Estimates, from a fitted model

# ML-estimated band gap [eV]; ML-estimated enthalpy of formation [eV atom⁻¹]; ML-estimated thermal conductivity κ [W/(cm K)]; ML-estimated highest phonon frequency [cm-1]; ML-estimated volume per atom [Å³]
Gd0.02Y1.98O3 | 5.72 -3.96 0.096 600 14.95
Yb1.99Tb0.01O2S | 3.90 -3.26 0.050 440 15.45
Sr2HfSi2O8 | 6.43 -3.49 0.0195 1000 13.70
Si3H3AuO2F | 3.21 -1.11 0.0253 2300 14.96
Sb0.4P0.6 | 0.59 -0.03 0.054 360 23.0
LaKSe4 | 1.76 -1.40 0.0112 240 29.3
KZn9AsSe2S10 | 2.37 -0.89 0.0142 390 21.6
Cu2AgAsS4 | 1.48 -0.21 0.0101 380 19.60
Mo0.98Re0.02Se2 | 1.43 -0.79 0.281 350 20.1
tetragonal Rb2.6Na0.4NbO8 (space group I-42m) | 3.72 -1.55 0.0103 860 16.45
BeTe0.69S0.31 | 2.94 -0.68 0.237 580 19.47
Ca3P2 | 1.65 -1.28 0.0387 300 27.0
Ta2.55W0.45Br7 | 0.75 -0.98 0.0123 310 26.3
GeH15B11C4F6 | 5.90 -0.74 0.0282 3100 10.00
CsGdTe4 (space group P4/nbm) | 0.97 -1.08 0.0080 190 37.2
ZrS0.58Se1.42 | 1.24 -1.59 0.053 310 24.4
BaSbBrO2 | 3.49 -2.21 0.0122 590 22.1
CsEr2CuSe4 | 1.65 -1.70 0.0110 200 26.5
Sr0.94Sn0.06CdSiS4 | 3.44 -1.29 0.0095 540 23.7
La3InGe0.5S6.44O0.56 | 2.61 -1.97 0.0094 480 23.3
VAg3Se4 | 1.06 -0.34 0.0075 340 26.4
EuSi0.06Sn0.94HgS4 | 2.14 -1.03 0.0084 390 25.3
Si3Al4 | 0.95 -0.04 0.082 430 19.13
NiZr0.1Ti0.9O3 | 2.56 -2.49 0.0398 740 10.10